Machine-learning estimates (not first-principles results):

ML-r²SCAN gives Ca₃Rh₈Sc (space group Cmmm, No. 65) a plasma frequency of 4.06 eV.